Surrogate-model predictions

Ba2Nb5O9(001) [P4/mmm]/FeAl3Si2(001) [Pbcn] interface | ML-r²SCAN+rVV10 | interface separation energy: 2.01 J/m2
Pd7Se4(110) [P21212]/KLaTe2(10-14) [R-3m] interface | ML-r²SCAN+rVV10 (remark: this method failed a lab check: work of separation) | interface separation energy: 1.08 J/m2
Ce(111)/Sc2Si2O7(110) interface | ML-r²SCAN+rVV10 (remark: this method failed a lab check: a work of adhesion's change between two substrates) | work of interfacial separation per unit area: 1.3 J/m2
FeRh(100) [Pm-3m]/Cu(110) [Fm-3m] interface | ML-r²SCAN+rVV10 | interface separation energy: 3.53 J/m2